Estimates, from a fitted model

# ML-estimated band gap [electronvolts]; ML-estimated formation enthalpy [eV/atom]; ML-estimated Young's modulus [GPa]; ML-estimated bulk modulus [GPa]; ML-estimated Debye temperature [K]
Li4.92Al0.08TeO6 4.56 -2.1 130 86 584
Hg5S2I4 2.20 -0.30 23 19.3 102
Sr2NaH3O 3.64 -1.2 70 41.3 388
hexagonal GaO0.03N0.97 (space group P6_3mc) 3.30 -0.76 280 201 621
CsNdGeS4 3.29 -1.5 34 24.0 198
TlAg0.75K0.25Te 0.70 -0.33 29 27.7 119
Nd0.95Gd0.05CuO2 3.27 -2.5 90 112 293
Ag0.4Cu0.6ScTiS4 0.72 -1.5 80 85 327
Ni0.2Co0.8Cl2 3.49 -1.1 32 26.4 217
Sr2YTaSe6 1.21 -1.7 63 54 218
Sm2.85Gd0.15BS3O3 2.56 -2.9 110 99 329
SmB0.01Al0.99O3 6.41 -3.7 290 196 597
Na3HgBiSe4 1.36 -0.77 34 30.5 175
CsAlGe2O6 5.39 -2.4 100 61 391
Mg2BeSb2 0.66 -0.31 60 45.9 279
Al2Cu2SSe3 2.86 -0.8 80 81 296